All values below are estimates from a machine-learned model of what the named method would give, not calculations or measurements. Some random noise has been added.

For an interstitial S atom attached to the vacancy-centred B3V cluster in diamond cubic Si (Fd-3m), ML-estimated HSE06 gives the trapping energy (energy released when the neutral cluster binds one more neutral interstitial) as 5.49 eV.
As for the Sb(0001)/TaN-terminated Ta₂N(-12-11) boundary decorated with 6.9 Cl atoms per square nanometre (remark: this method has passed no lab check, and failed one on pairs that react), the work of separation (relaxed separated slabs minus the joined interface, per unit area, with the impurity on its preferred side) with ML-estimated r2SCAN+rVV10 comes out at 0.4 J/m².
Going by ML-estimated r2SCAN, the relaxed work of separation for the RuAl(110)/polar orthorhombic hafnia-structured HfO₂(210) stack with 11.4 atoms of H per square nanometre between the layers (remark: not checked against measurements) should be 0.6 J/m².
In this work, the relaxed work of adhesion for an overlayer of Sn(100) on HfC(001) with 6.5e14 Cl atoms per square centimetre at the buried interface (remark: this method has passed no lab check, and failed one on pairs that react) at the ML-estimated r2SCAN+rVV10 level is 0.6 J/m².
For the vacancy-tin pair (VGe–SnGe) in rutile GeO2, ML-estimated HSE06 gives the pair binding energy (isolated defects minus complex) for neutral defects as 0.38 eV.
What does ML-estimated r2SCAN give for the interfacial segregation energy (energy at the preferred interface site, taking the semiconductor interior as zero) of the As_Ge substitutional defect at the plane of contact between Eu and Ge(100) (remark: an idealized interface)? about -2.0 eV.
The table lists the ML-estimated HSE06 pairing energy for neutral defects (energy released on pairing) for a pair made of an interstitial Zn atom and an Y substitutional (Zn_{i}–Y_{Si}) in Si-I as 2.23 eV.
In the case of the Nb_i defect at the interface that Ge(111) forms with TaSi₂ (remark: an idealized interface), the segregation energy per dopant atom from ML-estimated r2SCAN is about -3.3 eV.
Checked the ML-estimated r2SCAN solute segregation energy (energy with the dopant at its preferred interface site less that with it in the semiconductor) for the Zn_i defect sitting between the RhSi (FeSi type) film and the Si(110) surface (remark: an idealized interface) and got -2.1 eV.
The short answer is that the ML-estimated HSE06 binding energy (positive if they attract) (between neutral defects) for the phosphorus–boron complex (P_Ge–B_i) in zinc-blende Si0.5Ge0.5 (modeled as an ordered alloy) is 1.75 eV.
ML-estimated r2SCAN+rVV10 separation energy per unit area (after relaxation, impurity kept on the side that minimizes the energy) for CuZn(110) bonded to N-terminated tungsten carbide-structured TaN(0001) with 9.4 atoms/nm² of Cl in between (remark: this method has passed no lab check, and failed one on pairs that react): 0.88 J/m².
